# Predictions of a model fitted to DFT for possibly hypothetical materials (not simulated directly)

- W3Ga gate on a-SiO2: ML-DFT-r2SCAN (remark: a learned potential made the glass; this method failed a lab check) effective metal work function 4.3 eV
- CaTiN2 (Aem2), N vacancy: ML-DD-RSH-CAM (remark: further charges may be stable) ε(0/+1) − E_v 2.3 eV